Estimated by a model fitted to DFT

Within ML-predicted r2SCAN+rVV10, tetragonal TiGa₃(001) grown on orthorhombic Sr₂Si(001) (remark: this method failed a lab check: work of separation) is found to have a separation work of 1.45 J/m².
Within ML-predicted r2SCAN+rVV10, monoclinic MoTe₂(001) grown on tetragonal Ca₄Sb₂O(001) (remark: this method failed a lab check: work of separation) is found to have a separation work of 0.43 J/m².